ML-r2SCAN+U gives BaLa₂In₂CoMoO₁₁ (space group R-3, rhombohedral) a largest atomic moment of 2.64 μB.
ML-r2SCAN+rVV10 gives Rb₄CeSc₃S₈ (space group R-3m, rhombohedral) a net moment of 0.077 μB per atom.